Machine-learning estimates, not calculations

Formula & Functional & Remark & Work of interfacial separation [J m-2] \\
\hline
cubic ScPt$_{3}$ (110)/tetragonal Si$_{3}$Ge (112) [diamond structure (110)] interface & ML-r2SCAN+rVV10 & this method failed a lab check: work of separation & 4.26 \\